{"formula": "Rb2LiNbS4", "sg": "Fddd", "case": "(011) surface", "xc": "ML-r2SCAN meta-GGA", "E_vac − E_VBM [eV]": 5.0}
{"formula": "FeMnO12V4(1 -1 0)", "sg": "P-1", "xc": "ML-r2SCAN+U", "E_vac − E_VBM [eV]": 6.4}
{"formula": "BaFO2(1 1 2)", "sg": "P-4m2", "xc": "ML-r2SCAN meta-GGA", "E_vac − E_VBM [eV]": 4.3}
{"formula": "C18H14O2(-1 1 2)", "sg": "P-1", "xc": "ML-r2SCAN+rVV10", "E_vac − E_VBM [eV]": 5.4}
{"formula": "AlAsSZn(11-23)", "sg": "R3m", "xc": "ML-r2SCAN meta-GGA", "E_vac − E_VBM [eV]": 5.5}
{"formula": "AgBe35O36(2 0 -3)", "sg": "Cm", "xc": "ML-r2SCAN meta-GGA", "E_vac − E_VBM [eV]": 6.2}
{"formula": "CsF(1 1 1)", "sg": "Fm-3m", "xc": "ML-r2SCAN meta-GGA", "E_vac − E_VBM [eV]": 5.3}
{"formula": "Al2SeTe2(1 1 0)", "sg": "Imm2", "xc": "ML-r2SCAN+rVV10", "E_vac − E_VBM [eV]": 6.1}
{"formula": "CaCu2F6(10-10)", "sg": "P321", "xc": "ML-r2SCAN meta-GGA", "E_vac − E_VBM [eV]": 7.1}
{"formula": "CuO3Si(10-10)", "sg": "P-62m", "xc": "ML-r2SCAN+U+rVV10", "E_vac − E_VBM [eV]": 7.0}
{"formula": "CaS3Ti(0001)", "sg": "R-3", "xc": "ML-r2SCAN+U", "E_vac − E_VBM [eV]": 6.3}
{"formula": "Ge5S9Te(1 0 3)", "sg": "P-4", "xc": "ML-r2SCAN+rVV10", "E_vac − E_VBM [eV]": 5.7}